Estimates for ideal, clean interfaces

- P42/mnm TaO2(110) on P63/mmc Tc(0001): surrogate r²SCAN+rVV10 work of separation 2.43 J/m^2